# Approximate values from a learned model for known or invented materials (not first-principles results)

I8 Mo3 in #14, (100) slab by ML-r2SCAN+rVV10 => ionization potential 6.1 eV
As3 Fr1 Ge1 In1 S5 in #2, (010) slab by ML-r²SCAN => ionization potential 4.7 eV
Cl2 I1 Sb1 in #2, (001) slab by ML-r2SCAN+rVV10 => ionization potential 7.0 eV
SnCl4·3H2O in #14, (10-2) slab by ML-r2SCAN+rVV10 => ionization potential 7.8 eV
HfGePtO6 in Pcca, (120) surface by ML-r²SCAN => ionization potential 6.6 eV
SrLuAlNbO5As in Imm2, (100) surface by ML-r²SCAN => ionization potential 4.5 eV
Ga1 Ge6 Na1 in #169, (11-20) slab by ML-r2SCAN+rVV10 => ionization potential 4.3 eV
C4 Ir1 N4 Y1 in #87, (310) slab by ML-r²SCAN => ionization potential 6.0 eV
Ga2 S5 Ti1 in #12, (131) slab by ML-r2SCAN+rVV10 => ionization potential 6.3 eV
Ni1 S2 Zn1 in #98, (112) slab by ML-r²SCAN => ionization potential 5.6 eV
Cd1 Mo1 O6 Pb2 in #15, (111) slab by ML-r2SCAN+rVV10 => ionization potential 5.8 eV
orthorhombic bismuth metasilicate in #36, (010) slab by ML-r²SCAN => ionization potential 6.1 eV
Au1 La1 O2 in #11, (11-2) slab by ML-r²SCAN => ionization potential 4.8 eV
Cd2 In1 S2 Sb1 in #36, (100) slab by ML-r²SCAN => ionization potential 5.4 eV
Fe5 Li2 O10 in #2, (01-1) slab by ML-r2SCAN+U+rVV10 => ionization potential 6.1 eV
C8H6F3IO6S in P-1, (021) surface by ML-r2SCAN+rVV10 => ionization potential 6.7 eV
Ba1 Ge3 Mg2 O9 in #2, (001) slab by ML-r²SCAN => ionization potential 6.2 eV
B1 Li1 S3 Sr1 in #91, (210) slab by ML-r²SCAN => ionization potential 5.3 eV
Cl4 Rh1 Tl1 in #14, (001) slab by ML-r2SCAN+rVV10 => ionization potential 6.5 eV
sodium orthoniobate in #31, (010) slab by ML-r²SCAN => ionization potential 5.4 eV
Mg6Se5O in C2/m, (131) surface by ML-r2SCAN+rVV10 => ionization potential 5.4 eV
Ba1 Cr2 Hf5 O15 Tl2 in #4, (010) slab by ML-r2SCAN+U => ionization potential 4.4 eV
magnesia in #216, (111) slab by ML-r²SCAN => ionization potential 4.9 eV
In6 Mg4 S2 Se5 Si3 in #122, (100) slab by ML-r²SCAN => ionization potential 4.9 eV